Properties predicted by machine learning (not simulated directly).

Calculations on AlSn4Se6 (space group P1) with ML-r²SCAN+rVV10 yield a largest gap in the vibrational density of states (VDOS) of 84 1/cm.
With ML-r²SCAN+U, we obtain for CaGeTi2O6 (space group P42mc) a vib. free energy (600 K) of -47 meV per atom.
Calculations on P incorporated on the Si sublattice in RuSi (space group P213) (under the most favorable growth conditions for the defect) with ML-r²SCAN with HSE06 band edges (remark: further charges may be stable) yield a formation energy (charge -1, Fermi level at VBM) of 2.30 eV.
Calculations on Y2ScNi9 (space group R-3m) with ML-r2SCAN meta-GGA yield a largest local spin moment inside an integration sphere of 0.43 Bohr magnetons.
Calculations on Y2Cu7Zn3 (space group P2/m) with ML-r2SCAN meta-GGA yield an interband contribution to ε_2 at 1.5 eV of 11.8.
Calculations on Mg2TcF8 (space group C2/m) with ML-r2SCAN meta-GGA yield a m*_DOS,h of 16.8 m0.
With ML-r2SCAN meta-GGA, we obtain for In5Fe6Si (space group Immm) a spin polarization of the density of states at the Fermi level of -22 %.
With ML-r2SCAN meta-GGA, we obtain for Rb2MgSnBr6 (space group R-3) an electronic band gap at the r2SCAN level without SOC of 2.94 eV.
Calculations on SrZn3O4 (space group Cm) (at 300 K) with ML-r2SCAN meta-GGA yield a phononic part of the thermal conductivity of 5.3 W m-1 K-1.
Calculations on Li4FeCl6F (space group Pmc21) with ML-r²SCAN+U+rVV10 shifted to the HSE06 gap yield an Abbe no. of 14.6.
Calculations on Sr2Fe4GeAs3 (space group P-4m2) with ML-r2SCAN meta-GGA yield a R at λ = 650 nm of 46.8 %.
Calculations on Ti2Sr (space group P-3m1) with ML-r²SCAN+rVV10 yield a universal anisotropy index (5G_V/G_R + K_V/K_R − 6) of 3.0.
Calculations on Tl3NbTe2S2 (space group Fmm2) with ML-r²SCAN+rVV10 yield a m_h* (∥ c) of 0.67 m0.
Calculations on ZnBi2O6 (space group P42/mnm) with ML-r2SCAN meta-GGA yield a vib. free energy (1000 K) of -254 meV per atom.
With ML-r²SCAN + spin-orbit coupling, we obtain for Al(NH3)2Cl3 (space group C2/m) a r2SCAN E_g w/ SOC of 5.28 eV.
With ML-r²SCAN+rVV10, we obtain for YAsO3 (space group P41212) a m_h* (∥ c) of 4.7 m0.